Rough figures, taken from calculations and perturbed at random

Crystal & System & Theory & Result \\
\hline
4H-SiC & nearest-neighbour configuration of Ge substituting for Si and the Ga-on-Si substitution & approximate HSE06 & binding energy associated with Ga_Si(-1) + Ge_Si(0) → Ga_Si–Ge_Si(-1) 0.03 eV \\
monoclinic HfO2 & nearest-neighbour pair of Ba on the Hf sublattice and the Sr-on-Hf substitution & approximate HSE06 & binding energy of the complex formed via Ba_Hf(-2) + Sr_Hf(-2) → Ba_Hf–Sr_Hf(-4) -0.87 eV \\